1. GdMoNpO₆ (P4₂nm, no. 102): ML-DFT-r2SCAN m*_DOS (electrons) 5 m0
2. Br₆Ca₂Sr (C2/m, no. 12): ML-r2SCAN+rVV10 m*_DOS (electrons) 0.8 m0
3. Ba₃I₇Rb (C2/m, no. 12): ML-r2SCAN+rVV10 m*_DOS (electrons) 0.9 m0
4. BrF₆Rb₃ (P2₁/c, no. 14): ML-DFT-r2SCAN m*_DOS (electrons) 11 m0
5. BGaHO₉P₂Rb (P2₁/c, no. 14): ML-DFT-r2SCAN m*_DOS (electrons) 0.5 m0
6. As₇Cd₂Mg₂Na₃Zn₅ (F4̄3m, no. 216): ML-DFT-r2SCAN m*_DOS (electrons) 0.09 m0
7. Ca₃Cr₂Ge₄O₁₄ (C2/c, no. 15): ML-r2SCAN+U m*_DOS (electrons) 2.5 m0
8. BrO₁₂V₃Zn₅ (Cmmm, no. 65): ML-DFT-r2SCAN m*_DOS (electrons) 7 m0
9. Hg2Ti3Sb(PO4)6 (P1): ML-r2SCAN+U m*_DOS (electrons) 10 m0
10. CsF₁₆Fr₇I₈Ti₄ (P2₁/c, no. 14): ML-r2SCAN+rVV10 m*_DOS (electrons) 18 m0
11. F₃₂Li₃Mg₆NaY₄Zn₂ (P1, no. 1): ML-DFT-r2SCAN m*_DOS (electrons) 0.6 m0
12. Br₆NaRb₂Rh (P3̄m1, no. 164): ML-r2SCAN+rVV10 m*_DOS (electrons) 2.6 m0